Neural-network predictions for materials that may not exist (not simulated directly).

Calculations on KBi2NbO6 [Cc] with ML-G0W0 with spin-orbit coupling yield a predicted band gap of 3.80 eV.